Surrogate-model predictions

When Pa-3 MgSe2(100) on P212121 BeO2H2(001) is calculated with ML-r2SCAN+rVV10, the work of separation (WoS) is 0.92 J/m^2.
We ran ML-r2SCAN+rVV10 on a film of W(100) [Im-3m] on tetragonal V3B2(100) and found that its work of separation (WoS) is 6.78 J/m^2.
When Nb-ended 211 MAX-structured Nb2AlC(0001) covered by Ca(001) is calculated with ML-r2SCAN+rVV10 (remark: this method has passed no lab check, and failed one on pairs that react), the interfacial cleavage energy is 2.23 J/m^2.
When FeSi-structured RhSi(110) covered by V(110) is calculated with ML-r2SCAN+rVV10 (remark: this method has passed no lab check, and failed one on pairs that react), the interfacial cleavage energy is 4.34 J/m^2.
When a film of hexagonal Be(0001) on cubic ZnGa2O4(110) is calculated with ML-r2SCAN+rVV10 (remark: this method failed a lab check: work of separation), the work of separation (WoS) is 1.85 J/m^2.
When a film of tetragonal Pd4S(110) on orthorhombic NaMgF3(001) is calculated with ML-r2SCAN+rVV10 (remark: this method failed a lab check: work of separation), the work of separation (WoS) is 0.69 J/m^2.
We ran ML-r2SCAN+rVV10 on P63/mcm Zr5Ge3(0001) on Fm-3m GeTe(111) (remark: this method failed a lab check: work of separation) and found that its work of separation (WoS) is 2.41 J/m^2.
We ran ML-r2SCAN+rVV10 on a film of hexagonal Ti2AlC(0001) on cubic BeTe(111)B (remark: this method failed a lab check: work of separation) and found that its work of separation (WoS) is 2.33 J/m^2.
When a film of tetragonal Ti4O5(101) on monoclinic SrBi2O4(100) is calculated with ML-r2SCAN+rVV10 (remark: this method failed a lab check: work of separation), the work of separation (WoS) is 1.78 J/m^2.
We ran ML-r2SCAN+rVV10 on a film of cubic Ti2C(111) on cubic Ca(111) and found that its work of separation (WoS) is 2.26 J/m^2.
We ran ML-r2SCAN+rVV10 on a film of monoclinic CuAl(11-2) on cubic SrMg(100) and found that its work of separation (WoS) is 2.09 J/m^2.
When Ibam Ti6Ge5(110) on Pnnm OsAs2(010) is calculated with ML-r2SCAN+rVV10 (remark: this method failed a lab check: work of separation), the work of separation (WoS) is 2.54 J/m^2.
We ran ML-r2SCAN+rVV10 on a film of cubic La2Hf2O7(110) on cubic CuI(110) and found that its work of separation (WoS) is 0.36 J/m^2.
We ran ML-r2SCAN+rVV10 on Fm-3m Rh(111) on P63/mmc AuSn(10-10) and found that its work of separation (WoS) is 2.62 J/m^2.
When a film of orthorhombic ScGe(010) on cubic CaF2(111) is calculated with ML-r2SCAN+rVV10 (remark: this method failed a lab check: work of separation), the work of separation (WoS) is 0.56 J/m^2.
We ran ML-r2SCAN+rVV10 on a film of monoclinic TiO(20-1) on rhombohedral CuGaO2(01-12) (remark: this method failed a lab check: work of separation) and found that its work of separation (WoS) is 2.07 J/m^2.
We ran ML-r2SCAN+rVV10 on a film of rhombohedral InBO3(10-14) on HfO2(010) [Pbca] and found that its work of separation (WoS) is 1.92 J/m^2.
When Cmcm Pd3Te2(021) on I4/mcm Ta2Si(211) is calculated with ML-r2SCAN+rVV10, the work of separation (WoS) is 3.14 J/m^2.
We ran ML-r2SCAN+rVV10 on a film of tetragonal Hf3Te2(001) on hexagonal Re(0001) and found that its work of separation (WoS) is 1.41 J/m^2.
When a film of trigonal TiTe2(0001) on monoclinic TiS3(10-1) is calculated with ML-r2SCAN+rVV10 (remark: this method failed a lab check: work of separation), the work of separation (WoS) is 0.3 J/m^2.
When C2/m Al2O3(100) on Pnnm FeSe2(101) is calculated with ML-r2SCAN+rVV10, the work of separation (WoS) is 0.39 J/m^2.
We ran ML-r2SCAN+rVV10 on a film of rhombohedral Bi2Te2Se(0001) on cubic C(111) and found that its work of separation (WoS) is 1 J/m^2.
We ran ML-r2SCAN+rVV10 on a film of tetragonal AgInS2(101) on hexagonal WSe2(0001) and found that its work of separation (WoS) is 0.3 J/m^2.
When a film of orthorhombic FeAl6(001) on cubic HfC(100) is calculated with ML-r2SCAN+rVV10, the work of separation (WoS) is 2.33 J/m^2.
We ran ML-r2SCAN+rVV10 on a film of cubic Y2Ti2O7(110) on cubic CsBr(110) and found that its work of separation (WoS) is 0.45 J/m^2.
We ran ML-r2SCAN+rVV10 on P63/mmc Os(10-10) on P-6m2 NbN(10-10) and found that its work of separation (WoS) is 3.38 J/m^2.
We ran ML-r2SCAN+rVV10 on a film of monoclinic Nb2Se(001) on tetragonal TiSb2(101) and found that its work of separation (WoS) is 1.17 J/m^2.
We ran ML-r2SCAN+rVV10 on a film of tetragonal PdHg(101) on hexagonal V2AlC(0001) and found that its work of separation (WoS) is 3.92 J/m^2.
When I4/mcm CuAl2(110) on Cmcm NbB(001) is calculated with ML-r2SCAN+rVV10, the work of separation (WoS) is 4.08 J/m^2.
When P42/n Zr3Ge(100) on I4/mcm Mo2B(101) is calculated with ML-r2SCAN+rVV10, the work of separation (WoS) is 4.4 J/m^2.
When a film of cubic MgPd(111) on monoclinic PbTi3O7(100) is calculated with ML-r2SCAN+rVV10 (remark: this method failed a lab check: work of separation), the work of separation (WoS) is 1.52 J/m^2.
When a film of tetragonal Ba2ZrS4(001) on cubic LiCl(100) is calculated with ML-r2SCAN+rVV10, the work of separation (WoS) is 0.36 J/m^2.